Estimates, from a fitted model

# ML-estimated formation energy [eV/at.]; ML-estimated bulk modulus [GPa]; ML-estimated Debye temperature [kelvin]; ML-estimated thermal conductivity [W/(m K)]; ML-estimated temperature of fusion [K]
scandium bromide: -2.0, 15, 170, 1.7, 1009
B1 F14 Tl1 V2: -2.7, 13, 200, 1.0, 425
barium molybdenum oxide Ba₃MoO₆: -2.8, 90, 270, 1.3, 1904
sodium manganese oxide Na₂MnO₂: -1.8, 66, 450, 3.6, 1342
Ca1 Cr1 H4 O6: -1.7, 39, 370, 2.2, 759
HfMo6N3Cl26: -1.0, 11, 160, 1.2, 497
cadmium metatantalate: -2.7, 180, 410, 3.7, 1964
beryllium nickel selenide BeNiSe₂: -0.56, 66, 280, 6.2, 1313
orthorhombic Al-Rh compound Al₂Rh [Fddd]: -0.8, 160, 470, 39, 1687
Cu1 H6 O7 Se1: -1.0, 32, 360, 2.1, 557
strontium cobalt oxide SrCo₂O₄: -1.9, 130, 420, 5.1, 1757
cadmium tin selenide CdSn₂Se₅: -0.46, 35, 180, 1.1, 969
C1 Ir1: 0.21, 310, 360, 53, 1905
monoclinic copper osmium sulfide Cu₂Os₃S₈ [C2/c]: -0.42, 110, 290, 4.8, 1271
YIr3: -0.56, 210, 200, 11, 2171
Zr-Ir-Zn compound ZrIr₀.₆Zn₂.₄: -0.49, 130, 310, 13, 1489